Properties predicted by machine learning for possibly hypothetical materials (not first-principles results)

Calculations on a film of crystalline TaZr on amorphous ZrO2 with ML-r2SCAN (remark: a learned potential made the glass; this method failed a lab check) yield an EWF of 3.67 eV. With ML-r2SCAN, we obtain for SnTa on amorphous SiO2 (remark: a learned potential made the glass; this method failed a lab check) an EWF of 4.47 eV. With ML-r2SCAN, we obtain for crystalline MgRu on amorphous ZrO2 (remark: a learned potential made the glass; this method failed a lab check) an EWF of 3.75 eV. With ML-r2SCAN, we obtain for a film of GaTa on amorphous ZrO2 (remark: a learned potential made the glass; this method failed a lab check) an EWF of 4.04 eV. Calculations on a film of crystalline Hf3NbN4 on amorphous HfO2, with 4.5 interfacial O atoms per nm² with ML-r2SCAN (remark: a learned potential made the glass; this method failed a lab check) yield an EWF of 4.17 eV. Calculations on a film of HfTi on amorphous ZrO2 with ML-r2SCAN (remark: a learned potential made the glass; this method failed a lab check) yield an EWF of 3.73 eV. With ML-r2SCAN, we obtain for a film of crystalline Nb3TiN4 on amorphous SiO2 (remark: a learned potential made the glass; this method failed a lab check) an EWF of 3.78 eV. Calculations on a film of crystalline HfWN2 on amorphous ZrO2 with ML-r2SCAN (remark: a learned potential made the glass; this method failed a lab check) yield an EWF of 4.26 eV. Calculations on a film of crystalline Mo3NbN4 on amorphous ZrO2, with 2 interfacial O atoms per nm² with ML-r2SCAN (remark: a learned potential made the glass; this method failed a lab check) yield an EWF of 4.22 eV. Calculations on a film of crystalline NbBi on amorphous ZrO2 with ML-r2SCAN (remark: a learned potential made the glass; this method failed a lab check) yield an EWF of 3.98 eV. Calculations on a film of Mo3Ti on amorphous HfSiO4 with ML-r2SCAN (remark: a learned potential made the glass; this method failed a lab check) yield an EWF of 4.08 eV. Calculations on a film of MnRu on amorphous ZrO2, with 4.5 interfacial O atoms per nm² with ML-r2SCAN (remark: a learned potential made the glass; this method failed a lab check) yield an EWF of 4.71 eV. With ML-r2SCAN, we obtain for a film of Al3Au on amorphous SiO2 (remark: a learned potential made the glass; this method failed a lab check) an EWF of 3.96 eV. Calculations on a film of Ta3Al on amorphous Al2O3 with ML-r2SCAN (remark: a learned potential made the glass; this method failed a lab check) yield an EWF of 3.80 eV. With ML-r2SCAN, we obtain for a film of LaBa on amorphous HfSiO4 (remark: a learned potential made the glass; this method failed a lab check) an EWF of 3.61 eV. With ML-r2SCAN, we obtain for GaCd on amorphous HfO2 (remark: a learned potential made the glass; this method failed a lab check) an EWF of 3.81 eV. Calculations on a film of crystalline Ti3HfC4 on amorphous Al2O3, with 7 interfacial O atoms per nm² with ML-r2SCAN (remark: a learned potential made the glass; this method failed a lab check) yield an EWF of 4.21 eV. Calculations on a film of largely disordered Ni3Zr on amorphous HfSiO4, with 2 interfacial O atoms per nm² with ML-r2SCAN (remark: a learned potential made the glass; this method failed a lab check) yield an EWF of 4.24 eV. With ML-r2SCAN, we obtain for a film of Ti3Be on amorphous Al2O3, with 2 interfacial O atoms per nm² (remark: a learned potential made the glass; this method failed a lab check) an EWF of 3.70 eV. Calculations on a film of crystalline YW on amorphous ZrO2, with 7 interfacial O atoms per nm² with ML-r2SCAN (remark: a learned potential made the glass; this method failed a lab check) yield an EWF of 3.46 eV. Calculations on a film of largely disordered LaW on amorphous HfSiO4, with 7 interfacial O atoms per nm² with ML-r2SCAN (remark: a learned potential made the glass; this method failed a lab check) yield an EWF of 3.48 eV. With ML-r2SCAN, we obtain for a film of crystalline Ta on amorphous HfSiO4 (remark: a learned potential made the glass; this method failed a lab check) an EWF of 4.08 eV. Calculations on a film of BiRh on amorphous HfO2 with ML-r2SCAN (remark: a learned potential made the glass; this method failed a lab check) yield an EWF of 4.46 eV. Calculations on a film of Ta3Ni on amorphous Al2O3, with 7 interfacial O atoms per nm² with ML-r2SCAN (remark: a learned potential made the glass; this method failed a lab check) yield an EWF of 4.17 eV. With ML-r2SCAN, we obtain for crystalline Hf3AlN4 on amorphous Al2O3 (remark: a learned potential made the glass; this method failed a lab check) an EWF of 4.51 eV. With ML-r2SCAN, we obtain for a film of PtNb on amorphous SiO2 (remark: a learned potential made the glass; this method failed a lab check) an EWF of 4.28 eV. Calculations on a film of crystalline V3ZrC4 on amorphous Al2O3, with 2 interfacial O atoms per nm² with ML-r2SCAN (remark: a learned potential made the glass; this method failed a lab check) yield an EWF of 3.96 eV. With ML-r2SCAN, we obtain for crystalline WNi on amorphous Al2O3 (remark: a learned potential made the glass; this method failed a lab check) an EWF of 4.43 eV. Calculations on a film of crystalline OsW on amorphous HfO2, with 7 interfacial O atoms per nm² with ML-r2SCAN (remark: a learned potential made the glass; this method failed a lab check) yield an EWF of 5.02 eV. Calculations on a film of ReY on amorphous Al2O3 with ML-r2SCAN (remark: a learned potential made the glass; this method failed a lab check) yield an EWF of 3.34 eV. With ML-r2SCAN, we obtain for crystalline SiC on amorphous HfO2 with 7 O/nm² between them (remark: a learned potential made the glass; this method failed a lab check) an EWF of 3.92 eV. With ML-r2SCAN, we obtain for a film of CaSi on amorphous HfO2, with 2 interfacial O atoms per nm² (remark: a learned potential made the glass; this method failed a lab check) an EWF of 3.40 eV.